Estimates, from a fitted model

# ML-estimated band gap [eV]; ML-estimated formation enthalpy [eV per atom]; ML-estimated incompressibility [GPa]; ML-estimated shear modulus [GPa]
La3.4Ho0.6FeSb2S10, 0.9 -1.59 59 26
Rb3Ca2Cr2Br13, 2.2 -1.72 16.0 7.3
LaHo6LuO12, 5.5 -3.89 152 69
TlSb3As2Se3.2S4.8, 1.5 -0.26 24.8 14
ScTaO4, 5.1 -3.52 195 90
BiCuOS0.93Ge0.07, 1.2 -0.75 86 36
Mn0.9Co0.1Sb2O4 (P42/mbc, tetragonal), 2.5 -1.63 47.7 19
Ba3In1.16Gd0.84P4O16, 5.2 -3.02 76 38
GdZrAl3S8, 2.2 -1.63 58 31
Rb2Mo3S3O16, 3.0 -1.77 25.9 17
Sm2.76Ho0.24BrO4, 4.8 -3.61 94 44
Sr1.8Ba1.2Al2N4, 2.8 -1.21 94 49
Cd5EuSb4, 0.33 -0.35 42.9 17
BaBi2Mo4S16, 1.4 -0.62 26.8 15
RbBr0.94Tl0.06, 5.9 -1.93 13.5 6.3
KSbH6, 3.6 0.06 10.0 6.7